Estimates for ideal, clean interfaces

RbTmO2(10-11)/CuBr(110) stack by surrogate r2SCAN+rVV10 => interfacial work of separation 0.71 J m⁻²
PdSb2(100)/InGaSb2(001) [zincblende (100)] stack by surrogate r2SCAN+rVV10 (remark: this method failed a lab check: work of separation) => interfacial work of separation 0.99 J m⁻²
LaSe(100)/NbPd3(001) stack by surrogate r2SCAN+rVV10 => interfacial work of separation 2.12 J m⁻²
Fd-3m MgAl2O4(110) on P-4m2 AlGaAs2(100) [zincblende (110)] by surrogate r2SCAN+rVV10 => interfacial work of separation 1.6 J m⁻²
Cu2CdGeSe4(001)/LaAsTe(001) stack by surrogate r2SCAN+rVV10 => interfacial work of separation 0.73 J m⁻²
K2Se(110)/Si3Ge(112) [diamond structure (110)] stack by surrogate r2SCAN+rVV10 => interfacial work of separation 0.87 J m⁻²
MgGeO3(11-1)/MgBr2(0001) stack by surrogate r2SCAN+rVV10 => interfacial work of separation 0.28 J m⁻²
P63/mmc Re(0001) on C2/m BiSe2(100) by surrogate r2SCAN+rVV10 (remark: this method failed a lab check: work of separation) => interfacial work of separation 2.7 J m⁻²